## In₀.₁₂₅Al₀.₄₃₇₅Ga₀.₄₃₇₅P₀.₈₇₅Sb₀.₁₂₅/In₀.₆₈₇₅Al₀.₂₅Ga₀.₀₆₂₅As interface, coherently strained to (001)-oriented GaAs
ML-HSE06+SOC results
remark: this method failed a lab check
VBM of In₀.₁₂₅Al₀.₄₃₇₅Ga₀.₄₃₇₅P₀.₈₇₅Sb₀.₁₂₅ relative to In₀.₆₈₇₅Al₀.₂₅Ga₀.₀₆₂₅As: -0.42 eV

## RhPd6Al5 in Cmmm, Al and Rh on each other's sites, charge: 0
ML-r2SCAN results
formation energy of a pair of neighbouring anti-site defects: 0.89 eV

## As2 Ba3 O4 Zn4 in I4/mmm, #139
ML-HSE06 results
predicted bandgap: 0.79 eV

## glassy Al-Ti-Zn-O (cation ratio Al:Ti:Zn = 44:36:20)
ML-r²SCAN+rVV10 results
remark: a learned potential made the glass
tensile modulus: 127 GPa

## magnesium metavanadate in P2₁, #4
ML-r2SCAN results
αV/3 at room temperature: 11.1 ×10⁻⁶ K⁻¹

## glassy indium-silicon-tellurium-selenium (29 at.% In, 10 at.% Si, 17 at.% Te and 44 at.% Se)
ML-r²SCAN with HSE06's shift results
remark: a learned potential made the glass; this method failed a lab check
predicted Eg (Tauc): 1.17 eV

## glassy Mg-Al-Si-O (cation ratio Mg:Al:Si = 47:35:18)
ML-r2SCAN results
remark: a learned potential made the glass
form. energy: -2.98 eV atom⁻¹

## AlAs₁₋ₓSbₓ (x = 0.625)/AlAs₁₋ₓSbₓ (x = 0.5625) interface, coherently strained to (001)-oriented GaSb
ML-HSE06+SOC results
remark: this method failed a lab check
CBM of AlAs₀.₄₃₇₅Sb₀.₅₆₂₅ relative to AlAs₀.₃₇₅Sb₀.₆₂₅: -0.04 eV

## Fm-3m potassium chloride (100)/P-3m1 SrMg₂As₂(0001)
ML-r²SCAN+rVV10 with HSE06 band edges results
VBM of KCl relative to SrMg₂As₂: -4.41 eV

## CdTe/CdS0.125Te0.875 on CdTe(110)
ML-HSE06+SOC results
remark: this method failed a lab check
CBM of CdS₀.₁₂₅Te₀.₈₇₅ relative to CdTe: -0.24 eV

## In4Cu3Bi2Se4Cl13 in P-1
ML-r²SCAN+rVV10 results
formation energy per atom: -0.99 eV atom⁻¹

## Hf9 O38 Ru1 Sr2 Zn16 in P2₁/m, #11, calculated at 300 K
ML-r2SCAN results
isotopically pure lattice thermal conductivity: 2.86 W/mK

## Ga2 O1 Se3 Zn1 in P1, #1
ML-r2SCAN results
εs: 10.0

## Ac2 Au6 Cu1 Pd6 in Cmmm, #65, (201) face
ML-r2SCAN results
workfunction: 4.21 eV

## P3 S1 Sc6 Se2 in C2/m, #12
ML-r2SCAN results
bulk modulus B: 97 GPa

## CdCl2 in Fm-3m, (111) surface
ML-r²SCAN+rVV10 results
IP: 8.05 eV

## Fe4 Hf2 Nb3 Ni3 Pd6 in I4/mmm, #139
ML-r2SCAN results
predicted bandgap: 0.00 eV

## Ba3 O7 Ti2 in Fmm2, #42, (113) face
ML-r2SCAN results
surface energy: 0.88 J/m²

## Ge4 S3 Se1 in P-1, #2, Ni_{Ge}
an ML model of the study of a defect (r²SCAN+rVV10, against HSE06's band edges) results
remark: further charges may be stable
defect formation energy E_f (EF at midgap, most favorable chemical potentials): 1.09 eV

## TiTh2Pt3SnGeBi in C2221, (100) surface
ML-r2SCAN results
IP: 3.89 eV

## Pm-3m Sr₃BiN(100)/F-43m gallium phosphide (111)B, coincidence cell 2
ML-r²SCAN+rVV10 results
remark: this method failed a lab check
work of separation per unit area: 1.77 J/m²

## Pt3 S2 in Pmma, #51
ML-r2SCAN results
modulus of rigidity: 48.8 GPa

## glassy Ti-Ta-Si-O (cation ratio Ti:Ta:Si = 42:31:27)
ML-r2SCAN results
remark: a learned potential made the glass
static relative permittivity εr: 14.5

## vanadium(II) phosphate in P2₁/c, #14, O diffusion via vacancies, ion charge: -2, path: the easiest
ML-HSE06 on a learned potential's paths results
activation energy for migration: 1.14 eV

## indium oxide (0001) (corundum type)–tin(100) interface
ML-r²SCAN+rVV10 results
remark: this method failed a lab check
interface separation energy: 1.02 J/m²

## Mg2 Pd8 Sn1 in C2/m, #12
ML-r2SCAN results
modulus of rigidity: 42.2 GPa

## As4 Ba3 Ge2 in C2/c, #15, V_{Ge}, optimal growth conditions for forming the defect
ML-r²SCAN+rVV10 with HSE06 band edges results
remark: further charges may be stable
defect formation enthalpy with the Fermi energy at midgap: 1.36 eV

## amorphous Si85Ta15 oxynitride with 24% N
ML-HSE06 results
remark: a learned potential made the glass
predicted E_gap (incl. tail states): 3.52 eV

## In5 K1 S8 in C2/m, #12
ML-r2SCAN results
ε_inf: 6.31

## gallium nitride with an amorphous Sr₂Dy₂O₅ overlayer
ML-r²SCAN with hybrid band edges results
remark: a learned potential made the glass; this method failed a lab check; 4f levels left out
electron injection barrier: 1.29 eV

## B6 Ga5 O18 Rh1 in P-3, #147
ML-HSE06 results
predicted bandgap: 4.52 eV

## C8 Ti1 V7 in Fm-3m, #225, (210) face
ML-r2SCAN results
r²SCAN ΔE_ads(N): -0.52 eV